Estimates, from a fitted model

Columns: ML-estimated Debye θ [K]; ML-estimated thermal conductivity [W/(m K)]; ML-estimated modulus of elasticity [GPa]; ML-estimated mean atomic volume [Å³/atom]; ML-estimated shear modulus μ [GPa]
CBaTi2N4 = 430 4.08 142 13.42 55
Mg2NiB2Ir5 = 330 25.7 261 12.65 102
CaZrP = 360 15.0 111 22.7 43.5
W3Ge = 410 32.8 374 15.20 148
TiCeAs = 260 2.59 101 22.2 38.7
Lu4SrNi = 170 1.53 53 28.7 20.2
HoCr5CoO10 = 580 4.53 226 10.45 90
Pt2BaSb2 = 180 14.2 71 23.7 25.6
Au2InLa = 160 19.6 64 22.7 22.5
CrSr2O5 = 350 2.21 71 15.36 27.1
Sb4I2O5 = 190 1.43 40.4 22.1 16.6
In2AsSe4 = 170 0.80 35.4 27.6 14.0
AgCs3Br4 = 130 0.379 18.4 38.4 7.1
Cu4GaLu = 310 13.4 149 14.23 55
OsBi = 190 11.9 138 20.8 52
Na3H6Ir = 330 2.25 46.2 11.57 19.2
Ru0.2Fe1.8Te3O19.75H15.5 = 400 1.99 62 9.33 24.3
ErSb2Ir3 = 240 9.9 169 18.60 64
Sn1.59Ga1.41Ni2 = 300 46.4 130 16.16 48.8
monoclinic Cd2VO7P (space group Cm) = 370 2.48 96 12.90 34.9
La0.6Ca0.4B6 = 860 45.7 332 9.93 144
TaRh2Mo = 370 56 330 14.90 126
hexagonal Fe2In9Tb (space group P6/mmm) = 220 14.8 86 21.6 32.7
Fe1.11Rh0.89 = 370 47.6 194 13.24 73
V0.8Nb0.2 = 330 15.5 106 14.71 40.0
Sn12Cu4Pr = 240 18.0 86 22.8 32.3
Sr4TeP2 = 240 1.23 63 31.1 25.6
SrCo2Sb9 = 260 1.65 104 24.8 42.6
HfTiPt = 280 7.0 184 17.75 68
monoclinic Cu3NiZrHf2As4 (space group Pm) = 310 2.14 151 16.35 58
LaPtBi2 = 170 9.3 73 26.6 26.1
TiHfP = 390 20.3 242 16.31 94